Machine-learning estimates, not calculations

Formula & Symmetry & System & Theory & Result \\
\hline
wurtzite GaN & P63mc & C_N-Y_Ga pair & ML-predicted HSE06 & association energy for C_N(0) + Y_Ga(0) → C_N–Y_Ga(0) 0.18 eV \\
4H-silicon carbide & - & defect pair of Si-site vanadium and vanadium in an interstitial position & estimated HSE06 & pairing energy (Fermi energy at the valence band edge, energy cost of separating the pair) -0.23 eV \\
α-quartz GeO2 & - & Ag substituting for Ge next to Mg on the Ge site & ML-estimated HSE06 & binding energy for Ag_Ge(-3) + Mg_Ge(-2) → Ag_Ge–Mg_Ge(-5) -2.69 eV \\
cubic BN & - & single In atom replacing B in the first coordination shell of an interstitial Cu atom & ML-predicted HSE06 & binding energy (positive if they attract) (In_B(0) + Cu_i(+2) → In_B–Cu_i(+2)) 0.32 eV \\
monoclinic HfO2 & - & Nb substituting for Hf next to an extra, interstitial Na atom & surrogate HSE06 & binding energy with pair and constituents neutral 1.52 eV \\
diamond cubic Si & Fd-3m & nearest-neighbor pair of sulfur substituting for silicon and a boron atom occupying a silicon site & ML-estimated HSE06 & binding energy at E_F = mid-gap 0.77 eV \\
zinc-blende GaAs & - & C substituting for As with F at an interstitial site as its nearest neighbour & estimated HSE06 & Fermi-level-dependent binding energy at the valence band's top 0.81 eV \\
HfSiO4 & I41/amd & magnesium replacing a silicon atom beside boron at a silicon site & ML-predicted HSE06 & binding energy (positive if they attract) (B_Si(0) + Mg_Si(0) → B_Si–Mg_Si(0)) 1.36 eV \\
cubic diamond (C) & - & Pt on C's site next to Si on C's site & ML-HSE06 & binding energy (Fermi level at the valence band's top) 0.16 eV \\
bixbyite In2O3 & - & Mn on In's site next to interstitial K & ML-predicted HSE06 & binding energy (positive if they attract) (between neutral defects) 0.2 eV \\
β-Si3N4 & - & single S atom replacing N adjacent to the H_i defect & ML-estimated HSE06 & binding energy of the complex formed via S_N(+1) + H_i(-1) → S_N–H_i(0) 1.5 eV \\
monoclinic ZrO2 & P21/c & nearest-neighbor pair of a V_Zr vacancy and Y in place of one Zr atom & ML-HSE06 & fixed-charge binding energy for Y_Zr(-1) + v_Zr(0) → Y_Zr–v_Zr(-1) 0.34 eV \\
zinc-blende GaSb & F-43m & nearest-neighbor pair of Sr replacing a Ga atom and Sn substituting for Ga & surrogate HSE06 & binding energy (Fermi level at the valence band's top) 0.19 eV \\
theta-Al2O3 & C2/m & nearest-neighbor pair of a P_O substitution and Cu in place of one Al atom & ML-predicted HSE06 & binding energy (positive if they attract) (Cu_Al(0) + P_O(+1) → Cu_Al–P_O(+1)) 3.25 eV \\
hexagonal La2O3 & P-3m1 & Sn on La's site next to interstitial N & ML-predicted HSE06 & binding energy, neutral complex from neutral partners 2.44 eV \\
rutile SnO2 & - & Hf atom occupying a Sn site next to a missing Sn atom & ML-predicted HSE06 & binding energy (positive if they attract) (Hf_Sn(0) + v_Sn(-4) → Hf_Sn–v_Sn(-4)) 0.9 eV \\